Estimates, from a fitted model

Columns: ML-estimated electron effective mass [m₀]; ML-estimated incompressibility [GPa]; ML-estimated thermal conductivity [W/(m K)]; ML-estimated band gap E_g [eV]
indium telluride chloride (InTeCl) | 0.54 21.2 1.1 2.4
SmSbTe3As2 | 0.199 37.0 0.61 0.48
ZrCu0.045Ag0.005Se2 | 0.57 38.5 4.2 1.0
Cr2CdAg2Se5 | 0.396 60 0.63 0.76
AgBi5S8 (Fd-3m, cubic) | 0.251 54 0.8 0.79
KCdSb | 0.093 25.2 1.6 0.33
strontium gallium sulfide (SrGa2S4) (Fddd, orthorhombic) | 0.474 41.7 2.2 4.0
BaAl6S10 | 0.58 40.0 1.2 3.8
Si0.92Ge0.08O2 | 0.58 44.7 4.3 7.9
MoI2.76Br0.24 | 3.70 16.3 1.1 1.6
H2Ba3Ta2O9 | 1.14 76 1.7 4.3
RbF2 | 4.82 22.1 1.3 3.4
Zn0.97Cd0.03Se | 0.142 63 9 2.6
Pb0.44Sn0.56Se | 0.076 49.5 1.0 0.21
Al0.25B0.75N | 0.72 275 42 6.1
K2NaI3 | 0.334 13.4 1.1 5.6